Estimated by a model fitted to DFT

## Sr(111) on TaN-ended TaN(11−21) (ε-TaN structure)
ML-predicted r2SCAN+rVV10 results
remark: this method has passed no lab check, and failed one on pairs that react
ideal work of separation (W_sep): 1.96 J/m2

## P3m1 CuScS2(11-20) on F-43m TiNiSn(110)
ML-predicted r2SCAN+rVV10 results
separation work: 1.68 J/m2

## barium bismuthate (111) [C2/m] covered by lead(111) [Fm-3m]
ML-predicted r2SCAN+rVV10 results
remark: this method failed a lab check: work of separation
separation work: 1.18 J/m2

## I4/mcm Zr2Ni(101) on R-3m MgCN2(01-12)
ML-predicted r2SCAN+rVV10 results
remark: this method failed a lab check: work of separation
separation work: 1.08 J/m2

## P63/mmc NiSb(10-11) on Fm-3m Ir2P(111)
ML-predicted r2SCAN+rVV10 results
separation work: 2.93 J/m2

## Fe₃Al₂Si₄(010) [Cmcm] covered by Co₂FeGa(111) [Fm-3m]
ML-predicted r2SCAN+rVV10 results
separation work: 4.69 J/m2

## nickel ditelluride (0001) [P-3m1] covered by lanthanum monotelluride (100) [Fm-3m]
ML-predicted r2SCAN+rVV10 results
separation work: 1.33 J/m2

## Sr(001) on MoSi2(110) (molybdenum disilicide structure)
ML-predicted r2SCAN+rVV10 results
remark: this method has passed no lab check, and failed one on pairs that react
ideal work of separation (W_sep): 1.5 J/m2

## platinum disulfide (0001) [P-3m1] covered by molybdenum phosphide (10-11) [P-6m2]
ML-predicted r2SCAN+rVV10 results
remark: this method failed a lab check: work of separation
separation work: 1.54 J/m2

## germanium selenide (100) [Pnma] covered by ScNiBi(110) [F-43m]
ML-predicted r2SCAN+rVV10 results
separation work: 0.95 J/m2

## Li₂AgSb(110) [F-43m] covered by platinum(111) [Fm-3m]
ML-predicted r2SCAN+rVV10 results
remark: this method failed a lab check: work of separation
separation work: 2.73 J/m2

## magnesium aluminate (110) [Fd-3m] covered by lanthanum scandate (001) [Pnma]
ML-predicted r2SCAN+rVV10 results
separation work: 2.65 J/m2